Learned estimates of DFT results for materials that may not exist (not calculations).

ML-r2SCAN+rVV10 predicts that In7SnCP7S32(010) surface (space group P1) has a surface energy per unit area of 0.37 J/m^2.
ML-r2SCAN predicts that amorphous Fe73B22Ta5 (remark: a learned potential made the glass) has a mass density ρm of 8.13 g/cc.
ML-r2SCAN+rVV10 predicts that In(101) [I4/mmm] on MnPS3(001) [C2/m] (remark: this method failed a lab check) has a work of separation per unit area of 0.31 J/m^2.
ML-HSE06 gives Mg on Pb's site in PbO (space group Pbcm) (remark: further charges may be stable) a charge-state transition level (+/0) referenced to the VBM of 0.40 eV.
ML-r2SCAN predicts that GaSiAsO5 (space group P1) has an ε_inf of 2.93.
ML-r2SCAN with hybrid band edges gives the GaN/Lu2Zr2O7 interface (remark: a learned potential made the glass; this method failed a lab check) a conduction band discontinuity (insulator relative to the semiconductor) of 1.51 eV.
ML-r2SCAN gives a-Zr68Mo16Si16 (remark: a learned potential made the glass) an energy of formation ΔEf of -0.19 eV per atom.
ML-HSE06+D3 gives CdSb2F12 (space group P-1) an estimated bandgap of 6.59 eV.
ML-r2SCAN predicts that CaW2O7 (space group Pc) has a CBM effective mass of 1.06 m₀.
ML-r2SCAN predicts that WRh on amorphous SiO2 (remark: a learned potential made the glass; this method failed a lab check) has an EWF of 4.39 eV.
ML-r2SCAN predicts that ordered Rb1.5Li1.5Sb (space group R-3m) has a static dielectric constant of 10.8.
ML-r2SCAN+rVV10 with HSE06 band edges gives Cl in an interstitial position in BaAgScSe3 (space group P2_1/m) (growth conditions most conducive to defect formation) (remark: further charges may be stable) an energy of defect formation with the Fermi level at the gap centre of 2.37 eV.
ML-r2SCAN with HSE06 band edges gives ZrCr2 on Si(001), with segregated Cl (remark: this method failed a lab check) a Schottky barrier to the conduction band of 0.41 eV.
ML-r2SCAN predicts that Hf5Zn2Tc2O16 (space group Pmm2) has an incompressibility of 204 GPa.
ML-r2SCAN+rVV10 gives non-crystalline Ga2O3-Ta2O5-SiO2 (molar ratio 46.5:28.9:24.6) (remark: a learned potential made the glass) a mass density ρm of 5.64 g/cc.
ML-r2SCAN predicts that V in Pd at 500 K has a ΔG_seg (bulk → GB) of -0.10 eV.
ML-HSE06 predicts that non-crystalline Ge60As27Se13 (remark: a learned potential made the glass) has an estimated electronic gap not counting tail states of 1.53 eV.
ML-r2SCAN predicts that SrGa2SnO6 (space group R-3) has an ε_inf of 3.36.
ML-r2SCAN gives Cs9Gd2Ta3WO18 (space group I4_1/acd) (evaluated at temperature T = 300 K) an isotopically pure lattice thermal conductivity of 0.92 W/m-K.
ML-LDA predicts that Ag2NbSi (space group Cmcm) has an incompressibility of 157 GPa.
ML-HSE06 gives AgScGeS3 (space group Cmcm) an estimated bandgap of 1.58 eV.
an ML model of the study of a defect (r2SCAN, against HSE06's band edges) predicts that Fe in an interstitial position in Ba2ZnO3 (space group C2/c) (remark: further charges may be stable) has an energy of formation of the defect with the Fermi energy at the gap centre, in the growth limit that favours it of 2.94 eV.
ML-r2SCAN predicts that K3Ge5ThF17 (space group P1) has an incompressibility of 17.1 GPa.
ML-HSE06 with spin–orbit coupling gives the InP/GaAs1−xPx (x = 0.1875) heterojunction on GaSb(110) (remark: this method failed a lab check) a conduction-band offset (second layer minus the first layer) of -0.29 eV.